At the ML-r²SCAN+rVV10 shifted to the HSE06 gap level, Fr4AgBr3 (Cmmm) shows a double refraction at long wavelengths of 0.0118. According to ML-r²SCAN+rVV10, Pt2US6 (C2/m) has a longitudinal speed of sound of 3.03 km/s. At the ML-DFT-r2SCAN level, Pd2Pt3Au2 (C2/m, No. 12) shows a real part of the dielectric function at 633 nm of -16.6. According to ML-DFT-r2SCAN, Cu2BaGeTeSe3 (Cm, No. 8) (calculated at 300 K) has a lattice thermal conductivity including grain-boundary scattering (100 nm grains) of 0.77 W m⁻¹ K⁻¹. According to ML-r²SCAN+rVV10, Cs3Gd2ScW3Se9S6 (R3m, No. 160) has a predicted minimum vertical gap between the valence and conduction bands of 1.62 eV. According to ML-DFT-r2SCAN, Sc3Ti14Be6Co3Si6 (Cm, No. 8) has an interband contribution to ε2 at 3 eV of 15.6. At the ML-DFT-r2SCAN level, VPt2 (I4/mmm) shows a maximum spin moment within an atomic sphere of 1.11 Bohr magnetons. At the ML-r²SCAN+rVV10 level, Sr2Ce3AlBr7O6 (Ama2, No. 40) shows an energy offset of the second conduction band from the first of 0.00 eV.